Machine-learning estimates (not first-principles results)

Crystal; Space group; Functional; Band strength A of the most intense IR absorption [km/mol]
Cd2CrSnO6; I4/mmm; ML-r2SCAN+U and PBEsol+U; 3518